None of the values below was calculated or measured; each is a machine-learned estimate of what the named method would yield. Some random noise has been added.

[ML-HSE06] The pair binding energy (neutral pair from neutral constituents, positive means attraction) for the vanadium interstitial next to the Na interstitial in quartz-type GeO2 is 0.6 eV.
Applied to B on the Si site paired with interstitial Cu in sinoite (Si2N2O), ML-HSE06 gives the binding energy (positive means attraction) for neutral pair from neutral constituents as 4.7 eV.
For the binding energy (positive if they attract) (between neutral defects) for a defect pair of Au at an interstitial site and a Te atom occupying an O lattice site (Au_i–Te_O) in α-tin monoxide (P4/nmm), the ML-HSE06 value is about 0.0 eV.
Density functional theory with ML-HSE06 puts the binding energy Eb (positive means attraction) for neutral pair from neutral constituents for the Zn_Zr-H_O associate in ordered Hf0.5Zr0.5O2 (Pc, ordered alloy phase) at 2.06 eV.
The ML-HSE06 value of the neutral-pair binding energy (positive when the pair is more stable than its separate neutral parts) for the defect formed when a single W vacancy captures one Ta atom adsorbed on the sheet in single-layer WS2 is about 7.5 eV.
ML-HSE06 | an adsorbed Li atom in the first coordination shell of a single Br atom replacing S in single-layer WS2 | defect-pair binding energy (all species neutral, positive for attraction) | 1.0 eV
Here the binding energy (positive if they attract) (between neutral defects) for interstitial H next to interstitial Zn in Si2N2O (Cmc21) is given by ML-HSE06 as 2.4 eV.
Next is a nearest-neighbor N<sub>i</sub>–Fe<sub>Ga</sub> pair in Ga1 In1 O4 Zn1 (No. 10, alloy with ordered site occupancy), where ML-HSE06 puts the E<sub>bind</sub> (neutral defects, positive if bound) at 1.96 eV.
Turning to the Fe_i–Co_Ti pair in rutile titanium dioxide, the ML-HSE06 binding energy (energy cost of separating the pair) for neutral defects amounts to 3.3 eV.
For the W_i-Ag_i associate in zinc-blende aluminum arsenide, the pair binding energy for neutral defects (positive means attraction) expected from ML-HSE06 is 0.7 eV.
In the ML-HSE06 description of the complex formed by substitutional C on the Ga site and substitutional Bi on the Ga site in GaP (gallium phosphide), the binding energy for neutral defects (energy released on pairing) is about 1.0 eV.
In ML-HSE06, the pairing energy (positive if bound) for neutral pair from neutral constituents associated with the Sc–Au complex (Sc_i–Au_i) in zincblende gallium antimonide is 1.0 eV.
